Surrogate-model predictions

According to ML-estimated r2SCAN, Cu interstitial in charge state +1 in orthorhombic YF3 has a migration barrier of 1.02 eV.
According to ML-estimated r2SCAN, Cd-site Re with an adjacent Cd vacancy in charge state -3 in CdTe (zinc-blende) has a migration barrier of 1.57 eV.
At the ML-estimated r2SCAN level, interstitial cobalt diffusion in Cu2O in Pn-3m (cuprite, charge +2) shows a migration barrier of 0.57 eV.
At the estimated r2SCAN level, Ta_Si–V_Si pair, q = +1 in 3C-SiC shows an energy barrier for diffusion (excluding formation) of 5.58 eV.